{"compound": "Tl3BiTe6", "space_group": "No. 8", "method": "ML-r2SCAN meta-GGA", "electronic band gap at the r2SCAN level without SOC [eV]": 0.44}
{"compound": "Rb3Cs3Te5H4S4", "space_group": "No. 164", "method": "ML-r2SCAN meta-GGA", "electronic band gap at the r2SCAN level without SOC [eV]": 1.38}
{"compound": "Cs3(SH)S", "space_group": "P21/c", "method": "ML-r2SCAN meta-GGA", "electronic band gap at the r2SCAN level without SOC [eV]": 2.65}
{"compound": "C8H20Br4N2Pb", "space_group": "P21/c", "method": "ML-r2SCAN meta-GGA", "electronic band gap at the r2SCAN level without SOC [eV]": 2.89}
{"compound": "WCeSrRaN4", "space_group": "No. 12", "method": "ML-r2SCAN meta-GGA", "electronic band gap at the r2SCAN level without SOC [eV]": 0.36}
{"compound": "Ca6Ge2NI", "space_group": "No. 225", "method": "ML-r2SCAN meta-GGA", "electronic band gap at the r2SCAN level without SOC [eV]": 0.43}
{"compound": "CsLiCdS2", "space_group": "C2", "method": "ML-r2SCAN meta-GGA", "electronic band gap at the r2SCAN level without SOC [eV]": 2.81}
{"compound": "Bi2Na2LiCs3", "space_group": "No. 156", "method": "ML-r2SCAN meta-GGA", "electronic band gap at the r2SCAN level without SOC [eV]": 0.59}
{"compound": "C24H20BLa", "space_group": "No. 121", "method": "ML-r2SCAN meta-GGA", "electronic band gap at the r2SCAN level without SOC [eV]": 3.67}
{"compound": "Ba3P2F", "space_group": "C2/c", "method": "ML-r2SCAN meta-GGA", "electronic band gap at the r2SCAN level without SOC [eV]": 1.30}
{"compound": "H4C7S4N", "space_group": "No. 15", "method": "ML-r2SCAN meta-GGA", "electronic band gap at the r2SCAN level without SOC [eV]": 2.09}
{"compound": "ZnCd2Hg2PbSe6", "space_group": "Pmn21", "method": "ML-r2SCAN meta-GGA", "electronic band gap at the r2SCAN level without SOC [eV]": 0.73}